Predictions of a model fitted to DFT.

Crystal & Space group & Case & Theory & Work function Φ [eV] \\
\hline
orthorhombic Sc$_{3}$Rh$_{4}$Ni$_{4}$ & Immm & (001) surface & ML-r²SCAN & 4.2 \\
monoclinic Ba$_{8}$IrAg$_{2}$ & C2/m & (001) surface & ML-r²SCAN & 2.3 \\